Approximate values: calculated results with some random noise added.

At the approximate DFT (r2SCAN) level, the minimum computed energy of the pair at 3.08 Å relative to the pair at its shortest separation (total charge 0) for the (O_N–Zn_Al) defect complex in wurtzite aluminium nitride is about 0.77 eV.
Approximate r2SCAN+rVV10 puts the interface separation energy for Cu(111) on Sn-ended CaSnO3(010) (orthorhombic perovskite structure) (remark: this method failed a lab check: a work of adhesion's change between two substrates) at 1.87 J/m^2.
If approximate PBE0 is used for the (B_Al–Zr_Al) defect complex in wurtzite aluminium nitride, the resulting pairing energy for B_Al^0 + Zr_Al^0 -> (B_Al-Zr_Al)^0 (positive if bound) is about 0.60 eV.
In this work, the barrier height for holes going from In0.875Ga0.125As to In0.8125Ga0.1875As0.75Sb0.25 for the InGaAs (87.5% In)/In0.8125Ga0.1875As0.75Sb0.25 heterojunction, strained to GaSb (001) at the approximate HSE06 + spin-orbit coupling level is about -0.11 eV.
The pairing energy for n-type limit, E_F = E_c (positive if bound) obtained with approximate hybrid DFT (HSE06) for the (Zn_Si–Li_i) defect complex in elemental silicon-I is 1.25 eV.
With exchange and correlation described by approximate r2SCAN+rVV10, the unrelaxed work of separation W_sep for a Bi (0001) contact to single-layer SnS2 is about 0.10 J/m^2.
For the (Be_Al–Ge_Al) defect complex in 2H-aluminium nitride, approximate hybrid DFT (HSE06) gives the pairing energy for neutral pair from neutral constituents (positive if bound) as 4.99 eV.
If you need the barrier height for holes going from Bi2O2Se to SnNb2O6 for tetragonal Bi2O2Se (103)/foordite SnNb2O6 (11-1), approximate r2SCAN+rVV10 with HSE06 band edges gives -0.39 eV.
The entry for Al on Zn's site next to a vacancy of In in InGaZnO4 (P2/m, an ordered alloy) (remark: Al_Zn–v_In(0) can rearrange into a lower defect; Al_Zn–v_In can rearrange into a lower defect; the host may rearrange around v_In(0)) records the approximate hybrid DFT (HSE06) pairing energy for neutral pair from neutral constituents (positive if bound) as 1.34 eV.
If you need the pairing energy for Ge_Si^0 + Sn_Si^-1 -> (Ge_Si-Sn_Si)^-1 (positive if bound) for the (Ge_Si–Sn_Si) defect complex in alpha-quartz silicon(IV) oxide (P3_221), approximate PBE0 gives about -0.02 eV.
Approximate r2SCAN+rVV10 with HSE06 band edges puts the barrier height for electrons going from PbCl2 to SiO2 for SiO2 (110) (I-42d)/orthorhombic PbCl2 (001) at about 1.91 eV.
Applied to vacancy-assisted diffusion of substitutional indium on yttrium sites in rhombohedral yttrium oxide fluoride (3- charge state), approximate DFT (r2SCAN) gives the highest transition-state energy among solute hops as about 1.90 eV.
Modelling the (N_O–H_i) defect complex in C-type yttrium(III) oxide with approximate hybrid DFT (HSE06), one finds that the pairing energy for neutral pair from neutral constituents (positive if bound) is about 4.55 eV.
With exchange and correlation described by approximate HSE06 + spin-orbit coupling, the ΔE_seg (bulk reference) for the Sb-on-Si substitution with 3 Y and 3 Si neighbours in the film of the a-Y0.33Si0.67-on-Si contact (site 3, sample 4) is -1.7 eV.
The approximate hybrid DFT (HSE06) functional places the pairing energy for neutral pair from neutral constituents (positive if bound) for the (F_O–Hf_Si) defect complex in alpha-quartz silicon(IV) oxide (remark: the host may rearrange around F_O(0)) at 0.5 eV.
When substitutional Si on the Al or Ga site at the Al0.25Ga0.75As/GaAs(001) heterointerface (at a coverage of 1.56 × 10¹⁴ atoms cm⁻²) is treated with approximate DFT (r2SCAN), the relative energy (Ga site in the 2nd atomic layer of Al0.25Ga0.75As vs. main interface site) is about 0.0 eV.
For In0.75Al0.25P/GaAs0.875P0.125 on GaAs(001), we find the approximate HSE06 + spin-orbit coupling barrier height for holes going from In0.75Al0.25P to GaAs0.875P0.125 to be about -0.28 eV.
